| crystal | symmetry | system | functional | result |
|---|---|---|---|---|
| BaCdF4 | Cmcm, no. 63 | - | ML-DFT (r2SCAN) | hole eff. mass 2.55 m0 |
| La3GdV8I4O36 | Pbcm, no. 57 | - | ML-DFT (r2SCAN) | hole eff. mass 9.0 m0 |
| CaHfMnRuO6 | Pc, no. 7 | - | ML-r2SCAN+U | hole eff. mass 7.4 m0 |
| CsLa3SiS7 | P63, no. 173 | - | ML-DFT (r2SCAN) | hole eff. mass 2.12 m0 |
| Ba2Ag2TeSF2 | P4mm, no. 99 | - | ML-DFT (r2SCAN) | hole eff. mass 0.82 m0 |
| Ba2Zr3BeNiF22 | P-1, no. 2 | - | ML-DFT (r2SCAN) | hole eff. mass 16.3 m0 |
| Ge2Sb8Te7S7 | P-3m1, no. 164 | - | ML-r2SCAN+rVV10 | hole eff. mass 0.229 m0 |
| Sn2VO5 | Cmcm, no. 63 | - | ML-r2SCAN+U | hole eff. mass 5.8 m0 |
| Mg2In2S5 | R3m, no. 160 | - | ML-r2SCAN+rVV10 | hole eff. mass 1.79 m0 |
| FrInP2S7 | C2, no. 5 | - | ML-r2SCAN+rVV10 | hole eff. mass 2.16 m0 |
| Li2Mg5Sn2Hg2Te10 | Cmm2, no. 35 | carriers: holes | ML-HSE06 with spin-orbit coupling where it matters, averaged at 300 K, over all directions | avg. mh* at the HSE06 level 0.49 m0 |
| K3UBr6 | P21/c, no. 14 | - | ML-r2SCAN+U+rVV10 | hole eff. mass 38 m0 |
| Cs2TlHg2I5Br2 | P2/m, no. 10 | - | ML-r2SCAN+rVV10 | hole eff. mass 1.15 m0 |
| Ag3Cu8AuO6 | P-1, no. 2 | - | ML-DFT (r2SCAN) | hole eff. mass 2.28 m0 |
| CaCuMgF6 | P21, no. 4 | - | ML-r2SCAN+U | hole eff. mass 29.4 m0 |
| Si6H11C6N6F3 | Pmc21, no. 26 | - | ML-r2SCAN+rVV10 | hole eff. mass 2.04 m0 |
| AcSbO4 | I41/amd | - | ML-DFT (r2SCAN) | hole eff. mass 3.19 m0 |
| AgGa4AlSe8 | P-42m | - | ML-r2SCAN+rVV10 | hole eff. mass 1.18 m0 |
| NaHgPO4 | Cmcm, no. 63 | - | ML-DFT (r2SCAN) | hole eff. mass 1.83 m0 |
| Nd6N3S4Cl | Pnma | - | ML-DFT (r2SCAN) | hole eff. mass 2.54 m0 |
| CaSn4Te6 | P1, no. 1 | - | ML-r2SCAN+rVV10 | hole eff. mass 0.38 m0 |
| chalcopyrite silver gallium telluride | - | - | ML-r2SCAN, without spin-orbit coupling, averaged at 300 K, over all directions | mean hole effective mass mh* 0.40 m0 |
| LiCuIn2Te4 | I-4, no. 82 | - | ML-r2SCAN+rVV10 | hole eff. mass 0.65 m0 |
| Ge10H10Cd2S4O10 | P21/c | - | ML-r2SCAN+rVV10 | hole eff. mass 3.5 m0 |
| TiO(IO3)2 | Cmc21, no. 36 | - | ML-r2SCAN+rVV10 | hole eff. mass 2.81 m0 |
| LiLa3CdO6 | R-3c, no. 167 | - | ML-DFT (r2SCAN) | hole eff. mass 2.50 m0 |
| RbCaSbBr6 | P312, no. 149 | - | ML-r2SCAN+rVV10 | hole eff. mass 10.3 m0 |
| Fe2Ti3Sn(AsO4)6 | P1, no. 1 | - | ML-r2SCAN+U | hole eff. mass 40 m0 |
| LiBrO4·H2O | C2/c | - | ML-DFT (r2SCAN) | hole eff. mass 7.1 m0 |
| Rb2ReOBr5 | I4mm, no. 107 | - | ML-r2SCAN+U+rVV10 | hole eff. mass 2.18 m0 |
| CdSn2HgSbI7 | I41/a, no. 88 | - | ML-r2SCAN+rVV10 | hole eff. mass 1.07 m0 |
| Cs7K16RbSb4P4 | P31m, no. 157 | - | ML-r2SCAN+rVV10 | hole eff. mass 4.2 m0 |